Estimates for ideal, clean interfaces

Crystal  Method  Remark  W_sep [J/m^2]
PrMg2(110) [Fd-3m] on top of Ca2PI(10-14) [R-3m]  surrogate r2SCAN+rVV10  this method failed a lab check: work of separation  0.94
ZrO2(100) [P4_2/nmc] on top of TeO3(01-12) [R-3c]  surrogate r2SCAN+rVV10  -  1.47
Cmcm ZrSi(001) on P6/mmm SrAg5(10-10)  surrogate r2SCAN+rVV10  -  2
Fm-3m YB12(110) on R-3c Ba3W2O9(01-12)  surrogate r2SCAN+rVV10  this method failed a lab check: work of separation  1.19
TaSi2(0001) [P6_422] on top of K2MgH4(001) [I4/mmm]  surrogate r2SCAN+rVV10  this method failed a lab check: work of separation  1.03
Ru5Si3(010) [Pbam] on top of CaNb2O6(100) [Pbcn]  surrogate r2SCAN+rVV10  this method failed a lab check: work of separation  0.78
Ta2C(10-10) [P-3m1] on top of Ti(0001) [P6_3/mmc]  surrogate r2SCAN+rVV10  -  7.29
Li(100) [Im-3m] on top of ZrGe(010) [Pnma]  surrogate r2SCAN+rVV10  -  1.79
CoAl(111) [Pm-3m] on top of YTaO4(010) [P2/c]  surrogate r2SCAN+rVV10  this method failed a lab check: work of separation  1.54
Pnma GdScO3(100) on F-43m GaP(110)  surrogate r2SCAN+rVV10  -  1.43
film of Sr(111) on Li3PO4(110)  surrogate r2SCAN+rVV10  this method failed a lab check: a work of adhesion's change between two substrates  0.42
ThN(111) [Fm-3m] on top of Mo3Ge(111) [Pm-3n]  surrogate r2SCAN+rVV10  -  3.54
RhSi(100) [P2_13] on top of V5Si3(100) [I4/mcm]  surrogate r2SCAN+rVV10  -  4.48
RuB2(001) [Pmmn] on top of Nb5Si3(110) [I4/mcm]  surrogate r2SCAN+rVV10  -  4.54
CaAl4O7(100) [C2/c] on top of B6O(10-11) [R-3m]  surrogate r2SCAN+rVV10  -  2.01
V2B3(010) [Cmcm] on top of Ge4As2Te7(0001) [R-3m]  surrogate r2SCAN+rVV10  this method failed a lab check: work of separation  2.35
ThRh3(100) [Pm-3m] on top of PbF4(001) [I4/mmm]  surrogate r2SCAN+rVV10  this method failed a lab check: work of separation  7.02
P21/c TaON(100) on R-3m BaSiF6(10-10)  surrogate r2SCAN+rVV10  -  0.78
PrHg(100) [Pm-3m] on top of Gd3BiO3(100) [C2/m]  surrogate r2SCAN+rVV10  this method failed a lab check: work of separation  2.08
FeB(210) [Pnma] on top of PrH2(110) [Fm-3m]  surrogate r2SCAN+rVV10  -  2.02
Im-3m Ta(110) on R3m CsGeI3(11-20)  surrogate r2SCAN+rVV10  this method failed a lab check: work of separation  1.68
P42/n Zr3Si(110) on Pnma Cr3C2(001)  surrogate r2SCAN+rVV10  -  4.19
WP2(111) [Cmc2_1] on top of Ni2In3(10-10) [P-3m1]  surrogate r2SCAN+rVV10  -  2.56
V2AlC(0001) [P6_3/mmc] on top of Ta2Ni(110) [I4/mcm]  surrogate r2SCAN+rVV10  -  5.74
Ca(111) on Zr-ended Zr2SnC(0001) (211 MAX structure)  surrogate r2SCAN+rVV10  this method has passed no lab check, and failed one on pairs that react  2.02
Bi2GeO5(100) [Cmc2_1] on top of SrWO4(001) [I4_1/a]  surrogate r2SCAN+rVV10  -  1.06
Pbca ZnSb(010) on P63/mmc LaSeF(10-10)  surrogate r2SCAN+rVV10  -  0.34
Nb5Ge3(211) [I4/mcm] on top of Sr(0001) [P6_3/mmc]  surrogate r2SCAN+rVV10  -  1.78
Cr(110) on ZnF2(110) (rutile structure)  surrogate r2SCAN+rVV10  this method failed a lab check: a work of adhesion's change between two substrates  1.17
NdZn(110) [Pm-3m] on top of KI(100) [Fm-3m]  surrogate r2SCAN+rVV10  this method failed a lab check: work of separation  0.4
P4/mmm CuAu(001) on R-3 Y6WO12(11-20)  surrogate r2SCAN+rVV10  this method failed a lab check: work of separation  1.42
TaN(10-10) [P-62m] on top of ThRh3(111) [Pm-3m]  surrogate r2SCAN+rVV10  -  4.81